Neural-network predictions for possibly hypothetical materials:

CaB2O4 in P21 by ML-r2SCAN+U -> predicted band gap 6.89 eV
InAs1−xPx (x = 0.5)/In0.1875Al0.5Ga0.3125As0.25Sb0.75 heterojunction on InP(001) by ML-HSE06+SOC (remark: this method failed a lab check) -> electron barrier from the first layer into the second 0.91 eV
Bi2ZnMnO6 in P4mm by ML-r2SCAN+U -> hole mass 1.49 m_e
amorphous 86HfO2–14WO3 (mol%) by ML-r2SCAN with HSE06's shift (remark: a learned potential made the glass; this method failed a lab check) -> predicted Tauc gap 4.22 eV
PbHo5Te4 in I4/m by ML-r²SCAN -> bulk modulus 65 GPa
Ra2GdNbO6 in I4/m by ML-HSE -> predicted band gap 4.45 eV
Ti2Cu3 on AlGaAs2(001) by ML-r²SCAN -> interface energy -0.02 J/m²
YB4Ir5Pd2Au4 in Amm2 by ML-r²SCAN -> predicted band gap 0.00 eV
Ge2TiIn in Fm-3m by ML-r²SCAN -> phonon-limited resistivity at 300 K 33.8 μΩ cm
amorphous 46La2O3–23.4ZrO2–21.9HfO2–8.8SiO2 (mol%) by ML-r2SCAN with HSE06's shift (remark: a learned potential made the glass; this method failed a lab check) -> predicted Tauc gap 5.28 eV
Y3Ti2 in P4/mbm, (211) surface by ML-r²SCAN -> surface energy 1.16 J/m²
K2O in Fm-3m by ML-optB86b-vdW -> formation energy -1.16 eV per atom
amorphous Si47In26S27 by ML-r2SCAN+rVV10 (remark: a learned potential made the glass) -> formation energy -0.20 eV/atom
amorphous 87GeO2–13Na2O (mol%) by ML-r²SCAN (remark: a learned potential made the glass) -> static dielectric constant 7.29
C16H28N2La16S2 in P-1 by ML-r2SCAN+rVV10 -> hole mass 2.52 m_e
TiO2(100) [P42/mnm] with a hexagonal La(0001) overlayer, fit 3 by ML-r2SCAN+rVV10 (remark: this method failed a lab check) -> work of separation 2.30 J/m²